Surrogate-model predictions

| formula | functional | work of separation per unit area [J m⁻²] |
|---|---|---|
| film of Sb2Te(0001) on LaSe(100) | ML-predicted r²SCAN+rVV10 | 0.91 |